Surrogate-model predictions

Formula  Theory  Remark  Work of separation per unit area [J/m^2]
Li (100) on FePd (001)  ML-predicted r2SCAN+rVV10  -  2.51
ilmenite-type CaSnO3 (10-14) on SrF2 (110)  ML-predicted r2SCAN+rVV10  -  1.19
Pm-3n Nb3Sn(111) on P4/mmm TiAl(101)  ML-predicted r2SCAN+rVV10  -  3.24
Pd (100) on CsAu (110)  ML-predicted r2SCAN+rVV10  this method failed a lab check: work of separation  1.52
Au (110) on Ba2ZnSb2 (110)  ML-predicted r2SCAN+rVV10  this method failed a lab check: work of separation  1.52
Zr5Ge3 (10-10) on TaSi2 (10-10)  ML-predicted r2SCAN+rVV10  -  4.03
HfN (100) on RbI (100)  ML-predicted r2SCAN+rVV10  this method failed a lab check: work of separation  0.43
CoSi2 (111) on MoSi2 (110)  ML-predicted r2SCAN+rVV10  -  3.02
Mg (0001) on ThNi2 (0001)  ML-predicted r2SCAN+rVV10  -  2.86
ZnGeAs2 (100) on ThOS (001)  ML-predicted r2SCAN+rVV10  -  0.51
Y2C (10-14) on ScBO3 (10-14)  ML-predicted r2SCAN+rVV10  this method failed a lab check: work of separation  1.41
CsGeI3 (11-20) on As2O5 (100)  ML-predicted r2SCAN+rVV10  -  0.74
tetragonal YSi2 (001) on IrGe4 (10-10)  ML-predicted r2SCAN+rVV10  -  1.95
InBi (001) on SrTl (111)  ML-predicted r2SCAN+rVV10  -  1.18
I41md NbP(001) on P-421m AgYTe2(001)  ML-predicted r2SCAN+rVV10  this method failed a lab check: work of separation  1.79
CaSnF6 (01-12) on monoclinic HfZrO4 (102) [ferroelectric hafnia (210)]  ML-predicted r2SCAN+rVV10  -  0.98